Surrogate-model predictions

surrogate r²SCAN+rVV10 gives ScRh3(110)/WSe2(0001) (remark: this method failed a lab check: work of separation) a work of separation of 1.2 J/m².

surrogate r²SCAN+rVV10 predicts that Ti6Ge5(110)/AgCoO2(0001) (remark: this method failed a lab check: work of separation) has a work of separation of 2.6 J/m².

surrogate r²SCAN+rVV10 predicts that P63/mmc BaNiO3(10-10) on P21/c Pb2O3(10-2) has a work of separation of 0.7 J/m².

surrogate r²SCAN+rVV10 gives P-3m1 TiSe2(0001) on P-4m2 InGaSb2(112) [zincblende (110)] (remark: this method failed a lab check: work of separation) a work of separation of 0.3 J/m².

surrogate r²SCAN+rVV10 gives CoAl(110)/SrRuO3(010) a work of separation of 3 J/m².

surrogate r²SCAN+rVV10 predicts that Ir2Si(001)/Zr3Si(110) has a work of separation of 5.2 J/m².

surrogate r²SCAN+rVV10 gives TiTc(111)/Y5Si3(0001) a work of separation of 3.6 J/m².

surrogate r²SCAN+rVV10 predicts that P6/mmm YCu5(10-10) on Im-3m Mo(100) has a work of separation of 3.9 J/m².

surrogate r²SCAN+rVV10 predicts that TiN(100)/RbAu(100) (remark: this method failed a lab check: work of separation) has a work of separation of 0.7 J/m².

surrogate r²SCAN+rVV10 gives Pm-3m TiIr3(100) on R-3m Sb2Te3(0001) (remark: this method failed a lab check: work of separation) a work of separation of 2.1 J/m².

surrogate r²SCAN+rVV10 gives MnIr(101)/CoSi(111) a work of separation of 4 J/m².

surrogate r²SCAN+rVV10 predicts that P4/mmm MnPt(110) on P63/mmc Mg(0001) has a work of separation of 2.8 J/m².

surrogate r²SCAN+rVV10 predicts that TaB(001)/As2O5(101) (remark: this method failed a lab check: work of separation) has a work of separation of 4.2 J/m².

surrogate r²SCAN+rVV10 gives InGaN2(100) [wurtzite (11-20)]/B6As(01-12) a work of separation of 3.3 J/m².

surrogate r²SCAN+rVV10 predicts that CrB(111)/SrHCl(001) (remark: this method failed a lab check: work of separation) has a work of separation of 0.4 J/m².

surrogate r²SCAN+rVV10 predicts that Ca(100)/YP(100) has a work of separation of 1.3 J/m².